# Output of a DFT surrogate for materials that may not exist

Calculations on N diffusion via vacancies in Sc4ZrN2 [P3m1, #156] (path: the easiest) with ML-r2SCAN on a learned potential's paths yield a migration energy barrier of 2.65 eV.
Calculations on Mg migration by the vacancy mechanism in Mg3CaO4 [Cm] (charge: 2, path: the easiest) with ML-HSE06 on a learned potential's paths yield a migration energy barrier of 1.13 eV.